Crystal & Theory & Remark & n-type barrier height [eV] \\
\hline
monolayer TiS3 on Pt(111) & ML-r2SCAN+rVV10 with HSE06 band edges & this method failed a lab check & 0.24 \\
ML arsenene supported on NiAl (110) & ML-r2SCAN+rVV10 with HSE06 band edges & this method failed a lab check & 0.66 \\